Machine-learning estimates, not calculations

hexagonal GaN, La-La pair ($\mathrm{La_{Ga}}$–$\mathrm{La_{Ga}}$) / ML-predicted DFT-HSE06 (remark: shallow levels aren't counted) / (+/0) defect level above the top of the valence band: 0.31 eV
baddeleyite-type HfO$_{2}$, Li-O pair ($\mathrm{Li_{i}}$–$\mathrm{O_{i}}$) / ML-DFT-HSE06 (remark: shallow levels aren't counted) / (2+/+) defect level above the top of the valence band: 0.6 eV
4H-SiC (space group P6$_{3}$mc), Se-Fe pair ($\mathrm{Se_{Si}}$–$\mathrm{Fe_{i}}$) / ML-predicted DFT-HSE06 (remark: shallow levels aren't counted) / (2+/+) defect level above the top of the valence band: 1.69 eV
w-AlN, Ba-Ga pair ($\mathrm{Ba_{Al}}$–$\mathrm{Ga_{Al}}$) / surrogate DFT-HSE06 (remark: shallow levels aren't counted) / (+/0) defect level above the top of the valence band: 1.04 eV
monoclinic ZrO$_{2}$, Sc-O pair ($\mathrm{Sc_{Zr}}$–$\mathrm{O_{i}}$) / ML-estimated DFT-HSE06 (remark: shallow levels aren't counted) / (-/3-) defect level above the top of the valence band: 2.68 eV
hexagonal La2O3 (space group P-3m1), Li on La's site next to interstitial Cr / estimated DFT-HSE06 (remark: shallow levels aren't counted) / (2+/+) defect level above the top of the valence band: 2 eV
beta-Ga$_{2}$O$_{3}$ (space group C2/m), Cr-N pair ($\mathrm{Cr_{i}}$–$\mathrm{N_{i}}$) / estimated DFT-HSE06 (remark: shallow levels aren't counted) / (2+/+) defect level above the top of the valence band: 2.16 eV
sapphire (Al$_{2}$O$_{3}$), Nb-Zn pair ($\mathrm{Nb_{Al}}$–$\mathrm{Zn_{Al}}$) / ML-estimated DFT-HSE06 (remark: shallow levels aren't counted) / (2+/+) defect level above the top of the valence band: 0.11 eV